InxGa1−xAs (x = 0.375)/Zn0.25Cd0.1875Mg0.5625S heterostructure, coherently strained to (001)-oriented GaSb | ML-HSE06+SOC (remark: this method failed a lab check) | electron barrier from the first layer into the second: 0.88 eV
Ge/Si1−xGex (x = 0.59375) heterostructure, coherently strained to (110)-oriented Si0.875Sn0.125 | ML-HSE06+SOC (remark: this method failed a lab check) | electron barrier from the first layer into the second: -0.07 eV
InAs1−xPx (x = 0.375)/Hg0.0625Mg0.9375S0.6875Te0.3125 heterostructure, coherently strained to (001)-oriented InP | ML-HSE06+SOC (remark: this method failed a lab check) | electron barrier from the first layer into the second: 0.96 eV
HgxMg1−xSe (x = 0.1875)/In0.8125Ga0.1875As0.375Sb0.625 heterostructure, coherently strained to (001)-oriented InP | ML-HSE06+SOC (remark: this method failed a lab check) | electron barrier from the first layer into the second: -0.27 eV
Hg0.375Zn0.625S0.9375Se0.0625/Zn0.5Mg0.5S0.1875Se0.8125 heterostructure, coherently strained to (001)-oriented Si | ML-HSE06+SOC (remark: this method failed a lab check) | electron barrier from the first layer into the second: 0.95 eV
GaAs1−xSbx (x = 0.4375)/AlAs1−xSbx (x = 0.25) heterostructure, coherently strained to (001)-oriented GaAs | ML-HSE06+SOC (remark: this method failed a lab check) | electron barrier from the first layer into the second: -0.16 eV
Hg0.5Zn0.3125Mg0.1875Te/MgTe heterostructure, coherently strained to (110)-oriented CdTe | ML-HSE06+SOC (remark: this method failed a lab check) | electron barrier from the first layer into the second: 1.39 eV
Al0.375Ga0.625As0.0625Sb0.9375/AlP1−xSbx (x = 0.6875) heterostructure, coherently strained to (001)-oriented AlAs | ML-HSE06+SOC (remark: this method failed a lab check) | electron barrier from the first layer into the second: -0.21 eV
InxGa1−xAs (x = 0.125)/In0.3125Al0.6875As0.5625Sb0.4375 heterostructure, coherently strained to (001)-oriented GaAs | ML-HSE06+SOC (remark: this method failed a lab check) | electron barrier from the first layer into the second: 0.28 eV
In0.9375Ga0.0625As0.375P0.625/HgxZn1−xSe (x = 0.375) heterostructure, coherently strained to (001)-oriented GaAs | ML-HSE06+SOC (remark: this method failed a lab check) | electron barrier from the first layer into the second: -0.29 eV
GaSb/In0.4375Al0.5625As on InP(001) | ML-HSE06+SOC (remark: this method failed a lab check) | electron barrier from the first layer into the second: -0.30 eV
GaAs/Al0.25Ga0.75As0.375P0.625 on AlAs0.75P0.25(001) | ML-HSE06+SOC (remark: this method failed a lab check) | electron barrier from the first layer into the second: 0.13 eV
InP/AlAs0.5P0.5 on Ge(110) | ML-HSE06+SOC (remark: this method failed a lab check) | electron barrier from the first layer into the second: 0.14 eV
In0.1875Al0.0625Ga0.75Sb/In0.4375Ga0.5625As0.0625Sb0.9375 heterostructure, coherently strained to (001)-oriented InAs | ML-HSE06+SOC (remark: this method failed a lab check) | electron barrier from the first layer into the second: -0.17 eV
Si0.4375Ge0.5625/Al0.75Ga0.25As0.375P0.625 on Ge(001) | ML-HSE06+SOC (remark: this method failed a lab check) | electron barrier from the first layer into the second: 0.05 eV
GaAs/AlxGa1−xP (x = 0.25) heterostructure, coherently strained to (001)-oriented GaAs | ML-HSE06+SOC (remark: this method failed a lab check) | electron barrier from the first layer into the second: -0.02 eV
Zn0.375Cd0.625S0.0625Se0.9375/InxAl1−xAs (x = 0.1875) heterostructure, coherently strained to (001)-oriented InP | ML-HSE06+SOC (remark: this method failed a lab check) | electron barrier from the first layer into the second: 0.73 eV
AlxGa1−xN (x = 0.6875)/In0.3125Al0.625Ga0.0625N heterostructure, coherently strained to (0001)-oriented GaN | ML-HSE06+SOC (remark: this method failed a lab check) | electron barrier from the first layer into the second: -1.09 eV
In0.8125Al0.0625Ga0.125As/In0.625Al0.375As0.8125P0.1875 heterostructure, coherently strained to (001)-oriented GaSb | ML-HSE06+SOC (remark: this method failed a lab check) | electron barrier from the first layer into the second: 0.47 eV
ZnS1−xSex (x = 0.875)/GaSb heterostructure, coherently strained to (110)-oriented GaSb | ML-HSE06+SOC (remark: this method failed a lab check) | electron barrier from the first layer into the second: 0.63 eV
GaAs/In0.375Al0.625As0.75P0.25 on GaAs(110) | ML-HSE06+SOC (remark: this method failed a lab check) | electron barrier from the first layer into the second: 0.09 eV
InP/In0.5Al0.3125Ga0.1875P heterostructure, coherently strained to (110)-oriented GaSb | ML-HSE06+SOC (remark: this method failed a lab check) | electron barrier from the first layer into the second: 0.22 eV
In0.1875Al0.25Ga0.5625As0.375P0.625/GaP1−xSbx (x = 0.5) heterostructure, coherently strained to (001)-oriented GaAs | ML-HSE06+SOC (remark: this method failed a lab check) | electron barrier from the first layer into the second: 0.06 eV
ZnO/In0.3125Al0.1875Ga0.5N heterostructure, coherently strained to (10−10)-oriented GaN | ML-HSE06+SOC (remark: this method failed a lab check) | electron barrier from the first layer into the second: -0.21 eV